Crystal & Space group & Functional & Imaginary part of the dielectric constant due to interband transitions at 2 eV \\
\hline
hexagonal SnSc$_{4}$N$_{3}$ & P6$_{3}$/mmc & ML-r²SCAN & 8.2 \\